According to ML-DFT-PBEsol, LiZn₃Ga in No. 63 has a resistivity at 300 K of 9.9 μΩ cm.

At the ML-DFT-r2SCAN level, NiN in Immm shows a resistivity at 300 K of 19.7 μΩ cm.

At the ML-DFT-r2SCAN level, Ti3Mn3SiAs2 in P-62m shows a resistivity at 300 K of 85 μΩ cm.

According to ML-PBEsol with spin–orbit coupling, SrEu₂Zn in No. 123 has a resistivity at 300 K of 43.7 μΩ cm.

At the ML-PBEsol with spin–orbit coupling level, Ba3Bi3Pt5 in Cmcm shows a resistivity at 300 K of 102 μΩ cm.

According to ML-DFT-PBEsol, Zn₃PdAs in No. 4 has a resistivity at 300 K of 41.2 μΩ cm.

At the ML-DFT-r2SCAN level, Dy₄YCr₂S₈ in No. 44 shows a resistivity at 300 K of 97 μΩ cm.

At the ML-DFT-r2SCAN level, LuScN₂ in No. 123 shows a resistivity at 300 K of 30.8 μΩ cm.

At the ML-DFT-r2SCAN level, BaZn₃P₃ in No. 223 shows a resistivity at 300 K of 56 μΩ cm.

According to ML-DFT-r2SCAN, Sr₂Si in No. 140 has a resistivity at 300 K of 82 μΩ cm.

According to ML-DFT-r2SCAN, LaO in No. 225 has a resistivity at 300 K of 19.2 μΩ cm.

According to ML-DFT-r2SCAN, Rb₂YTe in No. 166 has a resistivity at 300 K of 39.4 μΩ cm.

According to ML-DFT-r2SCAN, LiTaRe4 in I41md has a resistivity at 300 K of 25.1 μΩ cm.

At the ML-DFT-r2SCAN level, Cd4Te in P-421c shows a resistivity at 300 K of 56 μΩ cm.

At the ML-DFT-PBEsol level, Ca₃InSb₂N in No. 71 shows a resistivity at 300 K of 65 μΩ cm.

At the ML-DFT-r2SCAN level, Tb₃Cu₄Ge₄ in No. 71 shows a resistivity at 300 K of 21.2 μΩ cm.